Machine-learning estimates, not calculations

Crystal; Space group; System; Theory; Result
diamond cubic Si; Fd-3m; S on Si's site next to interstitial vanadium (V, which isn't a vacancy); surrogate DFT-HSE06; E_bind (S(Si)⁺ + vanadiumᵢ⁺ → (S(Si)-vanadiumᵢ)²⁺, energy cost of separating the pair) 0.74 eV
monoclinic HfO2; -; nearest-neighbour pair of the C-on-Hf substitution and the Te_O substitutional defect; ML-HSE06; binding energy (positive if they attract) (Fermi level at the host's own trapped hole's level) 2.47 eV